The following values are all machine-learning estimates of the named functional's results, rather than calculations or measurements. Some random noise has been added.

What does surrogate HSE06 give for the total binding energy of a complex of one vacancy and four P on adjoining lattice sites in Si (Fd-3m) (remark: all defects neutral)? 6.87 eV.
As for the vacancy-centred P2V cluster in germanium after capturing the S_i defect (remark: all defects neutral), the stepwise interstitial binding energy with surrogate HSE06 comes out at 2.7 eV.
The value we adopt for the surrogate HSE06 association energy (energy released on pairing, with all species neutral) of the first-neighbour pair formed by a single O atom replacing Ge and a substitutional Cr atom in Ge (Fd-3m) is about 2.2 eV.
Density functional theory with surrogate HSE06 puts the pair binding energy (energy of the isolated neutral defects minus that of the neutral pair) for a complex of Se at a site normally held by Ge and a single Si vacancy at nearest-neighbour separation in SiGe, ordered as zinc blende (the real alloy is random) at about 2.42 eV.
For reference, the surrogate HSE06 binding energy (drop in energy from two distant neutral defects to one neutral pair) for a defect pair in SiGe (F-43m) with substitutional vanadium on the Si site next to an interstitial Ta atom is 2.08 eV.
Q: What is the surrogate HSE06 interstitial trapping energy (energy before capture minus energy after, neutral charge states throughout) for a single Fe interstitial added to a single In2V defect in silicon? A: 2.4 eV.
For the interstitial-to-cluster binding energy of Ge containing Mn at an interstitial site attached to a monovacancy with four Mg substituted in its first shell (remark: all defects neutral), surrogate HSE06 yields 2.48 eV.
We report the surrogate HSE06 interstitial detachment energy (cost of moving the added interstitial far from the cluster, all species neutral) for the Be4V cluster in Ge with interstitial Na attached as 2.35 eV.
The entry for the nearest-neighbour pair of H at a site normally held by Ge and substitutional Al on the Ge site in SiGe (F-43m) records the surrogate HSE06 pair binding energy (neutral charge states, negative if unbound) as 0.58 eV.
For the first-neighbour pair formed by Zn at a site normally held by Ge and the Ni interstitial in SiGe, the binding energy (neutral pair relative to its separate neutral parts, positive if bound) expected from surrogate HSE06 is about 1.71 eV.
For a system consisting of a dopant-vacancy complex of composition Al3AsV in Si (Fd-3m), the surrogate HSE06 total complex binding energy (summed formation energies of the neutral constituents minus that of the neutral cluster) is about 5.12 eV.
System: a complex of one vacancy and three Te on adjoining lattice sites in silicon after capturing an interstitial B atom (remark: all defects neutral); functional: surrogate HSE06; incremental interstitial binding energy: 1.77 eV.
Turning to a complex of one vacancy and three Sn on adjoining lattice sites in germanium after capturing the C_i defect, the surrogate HSE06 interstitial detachment energy (cost of moving the added interstitial far from the cluster, all species neutral) amounts to about 4.52 eV.
Within surrogate HSE06, the neutral binding energy (referenced to the two isolated neutral defects, positive if pairing is favoured) for the nearest-neighbour pair of the Mn_i defect and a single Fe atom replacing Ge in germanium comes to 1.9 eV.
Within surrogate HSE06, the interstitial detachment energy (cost of moving the added interstitial far from the cluster, all species neutral) for the defect in silicon made by adding the Pd interstitial to a vacancy whose nearest neighbours include one P comes to about 4.4 eV.
